* CsTc8Te14C5 (P21/c, monoclinic): ML-HSE06 with spin–orbit coupling hole density of states mass 1.53 m_e
* KSr2Zn2As2P (R-3m): ML-DFT-r2SCAN hole density of states mass 1.16 m_e
* C34H22S4 (C2/m, monoclinic): ML-r2SCAN+rVV10 hole density of states mass 4.1 m_e
* Tl2MgSnSe4 (P-3m1, trigonal): ML-r2SCAN+rVV10 hole density of states mass 0.82 m_e
* La6Cr2RuS12 (P-1, triclinic): ML-r2SCAN+U hole density of states mass 3.9 m_e
* TiCr4Sn3O12 (C2/m, monoclinic): ML-r2SCAN+rVV10 hole density of states mass 2.50 m_e
* RbSmCr2O8 (P-3m1): ML-DFT-r2SCAN hole density of states mass 8.3 m_e
* CsKGdSbTe4 (P2/m): ML-r2SCAN+rVV10 hole density of states mass 2.02 m_e